These notes report only estimates from a machine-learned model of what the named methods would give, not calculations or measurements. Some random noise has been added.

For reference, the estimated r2SCAN interfacial work of separation for Ir(111)/GaN(10-10) (wurtzite structure) with 2.0e14 atoms/cm² of H between film and substrate (remark: not checked against measurements) is 1.5 J/m².
Based on estimated HSE06, the incremental binding energy (separate cluster and interstitial minus the combined complex, all neutral) for an extra Li atom between lattice sites held at a vacancy decorated with four As on adjacent substitutional sites in Ge (Fd-3m) is estimated at about 2.14 eV.
Next is Be at a site normally held by B adjacent to an interstitial vanadium atom in BN (F-43m), where estimated HSE06 puts the pair stabilization energy (energy saved by combining two neutral defects into a neutral complex) at about 5.6 eV.
The estimated HSE06 data give the total vacancy-dopant binding energy for a cluster of one Ga and one Si substituted next to a vacancy in germanium (remark: all defects neutral) as 0.9 eV.
Note on the Sc interstitial at the plane of contact between Li and Si(111) (remark: an idealized interface): segregation energy with estimated r2SCAN is -0.5 eV.
Estimated r2SCAN | P on a host lattice site placed at the Pd3Sn (relaxed from COD 9004160)-on-SiGe(001) interface (remark: an idealized interface) | segregation energy per atom (most stable interface position minus a position inside the semiconductor) | -0.6 eV
With exchange and correlation described by estimated HSE06, the pairwise binding energy for one Ta atom in place of a host Sn atom and the H_O substitutional defect on neighbouring sites in litharge-type SnO (remark: all defects neutral) is 0.2 eV.
For the relaxed work of separation (cost per unit area of detaching the film, with the impurity on the more favourable face) of TiN(001) bonded to C49-type TiSi2(001) with Zr at 8.4 atoms per nm² in between (remark: this method has passed no lab check, and failed one on pairs that react), estimated r2SCAN+rVV10 yields about 2.5 J/m2.
For the complex binding energy (sum of the two neutral formation energies minus that of the neutral pair) of Cr substituting for Mg and S at a site normally held by O in adjacent positions in the rock-salt MgO lattice, estimated HSE06 yields 0.4 eV.
Here the work of separation (relaxed separated slabs minus the joined interface, per unit area, with the impurity on its preferred side) for an interface holding B at a dose of 8.0e14 cm^-2 between In(101) and Ta2O5(111) (B-type pentoxide structure) (remark: not checked against measurements) is given by estimated r2SCAN as about 0.5 J/m².
Here the pair stabilization energy (energy saved by combining two neutral defects into a neutral complex) for the 1NN complex of Sb substituting for S with an adsorbed Cr atom in monolayer MoS2 is given by estimated HSE06 as 1.36 eV.
Result for Sb on a host lattice site at the boundary between Si(111) and a film of BeAu (remark: an idealized interface), estimated r2SCAN level, interfacial segregation energy: -0.2 eV.
The estimated r2SCAN prediction for the work of separation after relaxation of Ag(111) deposited over 4.9e14 B atoms per square centimetre on α-cristobalite-type SiO2(101) (remark: not checked against measurements) is 0.0 J/m².
The entry for the dopant-decorated vacancy In3V in Si (Fd-3m) after capturing interstitial Ta (remark: all defects neutral) records the estimated HSE06 interstitial-to-cluster binding energy as 1.6 eV.
Within the estimated r2SCAN+rVV10 approximation, the film-substrate work of separation (including relaxation, with the impurity remaining on the surface where it is more stable) for In(101) bonded to Al-ended γ-LiAlO2-type LiAlO2(101) with Si at 0.89 monolayer coverage in between (remark: this method failed a lab check: a work of adhesion's change between two substrates) takes the value about 1.3 J/m2.
If you need the trap binding energy (last interstitial only, all species neutral, positive if trapped) for interstitial Cl bound to the vacancy-centred Ga4V cluster in Ge (Fd-3m), estimated HSE06 gives about 5.10 eV.
For an extra N atom between lattice sites attached to a complex of one vacancy and one C on adjoining lattice sites in silicon, the estimated HSE06 sequential binding energy (energy with which the preformed neutral cluster holds one further neutral interstitial) is about 4.1 eV.
